Surrogate-model predictions

| Compound | Symmetry | Case | Functional | Remark | Result |
|---|---|---|---|---|---|
| monoclinic ZrO2 | P21/c, no. 14 | S at the O position next to a vanadium interstitial | ML-estimated HSE06 hybrid DFT | shallow levels aren't counted | transition level above valence band (+3/+2) 2.38 eV |
| 2H-WSe2 | P63/mmc | substitutional Mn on the W sublattice next to a F interstitial | ML-predicted HSE06 | shallow levels aren't counted | (-1/-2) level measured from the valence band maximum 1.44 eV |
| bixbyite Y2O3 | - | one P atom in place of a host Y atom and Si on the Y sublattice side by side | ML-HSE06 | shallow levels aren't counted | thermodynamic +3/+1 level above the valence band 3.5 eV |
| α-quartz GeO2 | - | Ba substituting for Ge paired with Si substituting for Ge at nearest-neighbour distance | surrogate HSE06 | shallow levels aren't counted | (0/-1) level measured from the valence band maximum 2.4 eV |
| zircon-type ZrSiO4 | - | C on Zr's site next to interstitial Co | ML-estimated HSE06 | shallow levels aren't counted | -2/-3 charge-state transition energy above the VBM 5.36 eV |
| zinc-blende InP | - | nearest-neighbour configuration of the H interstitial and the Ga-on-P substitution | surrogate HSE06 | shallow levels aren't counted | transition level above valence band (0/-1) 0.76 eV |
| wurtzite AlN | - | lithium in place of one aluminum atom paired with a Sn_Al substitution | ML-predicted HSE06 | shallow levels aren't counted | E(+2/+1) − E_VBM 0 eV |
| bulk hexagonal BN | - | As on N's site next to Cu on B's site | ML-HSE06 | shallow levels aren't counted | +1/0 charge-state transition energy above the VBM 1.58 eV |
| zinc-blende GaSb | - | complex of substitutional Na on the Ga site and the Be_Ga substitutional defect at nearest-neighbour separation | estimated HSE06 | shallow levels aren't counted | 0/-1 level, VBM-referenced 0.1 eV |
| fluorite CaF2 | - | P substituting for F paired with the Ti-on-Ca substitution at nearest-neighbour distance | ML-HSE06 | shallow levels aren't counted | thermodynamic +4/+2 level above the valence band 2.85 eV |
| zinc-blende BAs | - | As on the B site paired with a F_i interstitial | estimated HSE06 | shallow levels aren't counted | ε(+1/0) above the valence band maximum 1.36 eV |
| hexagonal La2O3 | - | 1NN complex of a single P atom replacing La with Ca on the La sublattice | ML-HSE06 | shallow levels aren't counted | ε(+2/+1) referenced to the valence band edge 0.66 eV |